Crystal	Symmetry	System	Method	Remark	mid-gap defect formation energy in the most favourable chemical-potential limit [eV]
BTO	R3m	K substitutional on Ba (KBa)	an ML model of the study of a defect (r2SCAN, against HSE06's band edges)	further charges may be stable	0.03
LiWO3	P-1	H interstitial (H_i)	an ML model of the study of a defect (r2SCAN, against HSE06's band edges, with one trapped carrier's self-interaction removed)	further charges may be stable	0.99